formula	symmetry	theory	permittivity at 633 nm (ε1)
La2Pd2Ga	P4/mbm	ML-DFT-r2SCAN	-2.3
SrMg4La5	P4/mmm	ML-DFT-r2SCAN	-8.2
CuMn5Te8	F-43m	ML-DFT-r2SCAN	4.6
Mg3Au	P63cm	ML-DFT-r2SCAN	-14.0
BaLa2YCo	P4/mmm	ML-DFT-r2SCAN	-1.8
CoGaPdY₅	I4̄2m	ML-DFT-r2SCAN	-2.8
Al₃In₂Sr₂	C2/m	ML-DFT-r2SCAN	-2.1
Ga₁₆LaNi₃Y₃	P3m1	ML-DFT-r2SCAN	-3.7
FeMn₃Mo₄	Cm	ML-DFT-r2SCAN	1.1
BiTh	Fm3̄m	ML-DFT-r2SCAN	7.7
AlGeTi₂	Cmcm	ML-DFT-r2SCAN	3.6
Ga₉Mn₂Pd₄Sc₃	Cmmm	ML-DFT-r2SCAN	-1.5
Ir₂SiSn	Pmmn	ML-DFT-r2SCAN	1.2
GaNbNi₄	Cmmm	ML-DFT-r2SCAN	8.0
La₂Nb₄Pt₃Zn	P4̄m2	ML-DFT-r2SCAN	-1.0
Sc4In4Ga	I4/mmm	ML-DFT-r2SCAN	-2.8
Al₂BGa₃Zr₂	P3m1	ML-DFT-r2SCAN	5.7
AuBa₄La₈Pd₆	I4̄	ML-DFT-r2SCAN	-4.9
Ca4Zn3FeNi4	P-62m	ML-DFT-r2SCAN	-6.4
Pt₂Zr	P3̄m1	ML-DFT-r2SCAN	3.7
AsGaSbSr₂	P2₁/m	ML-r2SCAN+rVV10	7.9
Ag₃Au₄Ge	I4/mmm	ML-DFT-r2SCAN	-14.8
Ca₁₆Ga₂Ir	Pmm2	ML-DFT-r2SCAN	-8.2
Ag₆BaCa₅	Cmmm	ML-DFT-r2SCAN	-2.4